Machine-learning estimates, not calculations

According to ML-estimated HSE06, the first-neighbour pair formed by substitutional Ti on the O site and Cu on the Sr sublattice in tetragonal SrTiO3 has a pair binding energy at total charge +6 of 1.36 eV.
According to estimated HSE06, the nearest-neighbour configuration of As on the Ge sublattice and K substituting for Ge in α-Ge has a pair binding energy for a Fermi level at the conduction band's bottom of 1.43 eV.
At the ML-estimated HSE06 level, a complex of Ca replacing a B atom and Sc on the B site in BN in F-43m shows a E_B (neutral) of 0.57 eV.
According to ML-predicted HSE06, a Mg_Si substitution beside substitutional fluorine on the oxygen sublattice in sinoite (Si2N2O) has a E_B (neutral) of 5.51 eV.